ZnF2 (I41/amd), vacancy-mediated zinc self-diffusion, ion charge: 2, path: the easiest by ML-r2SCAN on a learned potential's paths → migration barrier 0.55 eV
crystalline TaVN2 on amorphous HfO2 with 7 O/nm² between them by ML-r²SCAN (remark: a learned potential made the glass; this method failed a lab check) → effective work function 5.21 eV
amorphous Ge36Pb32Ta32 oxide by ML-r2SCAN+rVV10 (remark: a learned potential made the glass) → density 6.72 g/cm³
non-crystalline Al26.4Si6Zr5.3O62.3 by ML-r2SCAN+rVV10 (remark: a learned potential made the glass) → density 3.42 g/cm³